Formula & Space group & Method & CBM effective mass [m0] \\
\hline
monoclinic In$_2$LiNa$_2$Te$_6$Tl & Pm & ML-r2SCAN+rVV10 & 0.261 \\
tetragonal Br$_4$I$_2$NbRb$_2$ & I4/mmm & ML-r2SCAN+rVV10 & 1.49 \\